Learned estimates of DFT results for known or invented materials (not simulated directly)

When ZrFe2Ga2 [Cmcm] is calculated with ML-r2SCAN, the transverse sound speed is 2.68 km/s.

When S$_\text{F}$ in rhombohedral LiSbF$_{6}$ [R-3] (in the growth environment that most promotes this defect) is calculated with ML-r2SCAN with HSE06 band edges (remark: further charges may be stable), the formation energy with Fermi level at valence band top (charge -1) is 8.55 eV.

We ran ML-r2SCAN on CeNi2P2 [P4/nmm] and found that its Poisson ratio is 0.278.

We ran ML-r2SCAN+rVV10 on ZnCa2SnSe4 [I-43m] and found that its transverse sound speed is 2.02 km/s.

When monoclinic C$_{13}$H$_{8}$F$_{2}$P$_{4}$S [C2/c] is calculated with ML-r2SCAN + spin-orbit coupling, the conduction spin splitting is 0.0 meV.

When monoclinic Y$_{4}$TiCu$_{5}$Pd$_{2}$Ru$_{2}$ [P2/m] is calculated with ML-r2SCAN, the interband ε2 (0.5 eV) is 75.

We ran ML-r2SCAN on rhombohedral Nb$_{3}$FeCo$_{8}$ [R3m] and found that its transverse sound speed is 3.07 km/s.

We ran ML-r2SCAN on rhombohedral In$_{2}$Ti$_{9}$N$_{8}$ [R-3m] and found that its interband ε2 (2 eV) is 19.1.

When SrCu2SiSe4 [C2221] is calculated with ML-r2SCAN, of the electrons alone, at long wavelengths, the birefringence is 0.229.

We ran ML-r2SCAN on tetragonal Hf$_{4}$PdGa [I422] and found that its interband ε2 (0.5 eV) is 105.

We ran ML-r2SCAN on rhombohedral Gd$_{2}$Pt$_{7}$ [R-3m] and found that its interband ε2 (3 eV) is 14.1.

We ran ML-r2SCAN on orthorhombic Bi$_{2}$AsN$_{3}$O$_{12}$ [Cmcm] (at 300 kelvin) and found that its frequency below which heat is carried (50%) is 40.1 cm-1.

When triclinic Tb$_{2}$P$_{4}$O$_{9}$ [P-1] is calculated with ML-r2SCAN shifted to the HSE06 gap, the direct absorption at 589 nm is 0.0 per μm.

We ran ML-r2SCAN+rVV10 on monoclinic Na$_{2}$MnPaSe$_{4}$ [P2/c] and found that its distance to the next conduction band of its spin is 0.04 eV.

We ran ML-r2SCAN+U on monoclinic TiGe$_{7}$O$_{16}$ [P2] (at 300 kelvin) and found that its median lifetime (heat carriers) is 13.5 ps.

We ran ML-r2SCAN on orthorhombic CaMgZn$_{4}$Se$_{6}$ [Pmm2] and found that its vibrational free energy (50 K) is 27.9 meV/atom.